Output of a DFT surrogate for materials that may not exist (not first-principles results).

* RbBa2Nb3O10 in P2/m: ML-r2SCAN+rVV10 formation energy -3.11 eV/atom
* monoclinic NaMgAlP₂ in P2/m: ML-r²SCAN formation energy -0.76 eV/atom